Machine-learning estimates, not calculations

formula  method  remark  result
Ni(111) on top of Co2Si-structured Ni2Si(101)  surrogate r²SCAN+rVV10  this method has passed no lab check, and failed one on pairs that react  reversible work per unit area to separate the interface into two free surfaces 4.3 J m⁻²
orthorhombic Ni2Si(100) on top of orthorhombic Gd3GaO6(110)  surrogate r²SCAN+rVV10  this method failed a lab check: work of separation  work per unit area to separate the interface into two free surfaces 1.4 J m⁻²
cubic YZn(100) on top of cubic TbHg(111)  surrogate r²SCAN+rVV10  -  work per unit area to separate the interface into two free surfaces 2.5 J m⁻²
hexagonal VB2(10-11) on top of cubic BaNbO3(100)  surrogate r²SCAN+rVV10  -  work per unit area to separate the interface into two free surfaces 2.1 J m⁻²
orthorhombic Pd3S(001) on top of tetragonal BaMoO4(101)  surrogate r²SCAN+rVV10  this method failed a lab check: work of separation  work per unit area to separate the interface into two free surfaces 0.8 J m⁻²
tetragonal ZnSnAs2(110) on top of cubic CaS(100)  surrogate r²SCAN+rVV10  -  work per unit area to separate the interface into two free surfaces 0.5 J m⁻²
tetragonal Nb4O5(100) on top of tetragonal Ti5Si4(101)  surrogate r²SCAN+rVV10  -  work per unit area to separate the interface into two free surfaces 3.6 J m⁻²
orthorhombic VB(010) on top of cubic OsSi(100)  surrogate r²SCAN+rVV10  this method failed a lab check: work of separation  work per unit area to separate the interface into two free surfaces 5.3 J m⁻²
cubic Fe3Si(110) on top of hexagonal WN(10-10)  surrogate r²SCAN+rVV10  -  work per unit area to separate the interface into two free surfaces 2.9 J m⁻²
La(001) on top of ilmenite-structured MgTiO3(10−14)  surrogate r²SCAN+rVV10  this method failed a lab check: a work of adhesion's change between two substrates  reversible work per unit area to separate the interface into two free surfaces 1.2 J m⁻²
cubic Pt(100) on top of cubic Ge(100)  surrogate r²SCAN+rVV10  this method failed a lab check: work of separation  work per unit area to separate the interface into two free surfaces 4.4 J m⁻²
orthorhombic SiS2(110) on top of cubic GaP(110)  surrogate r²SCAN+rVV10  -  work per unit area to separate the interface into two free surfaces 0.2 J m⁻²